Within ML-r2SCAN, Na4Y3Al6Cu24Hg2 in P-1 is found to have a plasma frequency of 3.7 eV. Within ML-r2SCAN, a-Co0.48Mg0.32Zr0.2 (remark: a learned potential made the glass) is found to have a formation energy of 0.1 eV/atom. Within ML-HSE06, Gd3NS3 in Pnma is found to have an estimated band gap of 2.2 eV. A neutral Pt vacancy in CaPt2Sn in P63/mmc (Pt-rich) was studied in ML-r2SCAN, where its defect formation energy equals 1.0 eV. a (111)-oriented RbH4Cl surface in Pmmn was studied in ML-r2SCAN, where its ionization energy equals 6.4 eV. F-43m SiC(100) on R3m GeTe(11-20) was studied in ML-r2SCAN+rVV10 with HSE06 band edges, where its valence offset (film less substrate) equals -1.8 eV. (C,Na)Ox-inserted amorphous SiO2/HfO2 (inserted cations: 50% C, 50% Na) was studied in ML-r2SCAN (remark: a learned potential made the glass; this method failed a lab check; the HfO2 is largely crystalline), where its threshold shift equals -1.25 V. Within ML-r2SCAN with HSE06's shift, non-crystalline hafnium aluminum oxynitride (Al/(Hf+Al) = 0.16, N/(N+O) = 0.13) (remark: a learned potential made the glass; this method failed a lab check) is found to have an estimated Tauc gap of 4.3 eV.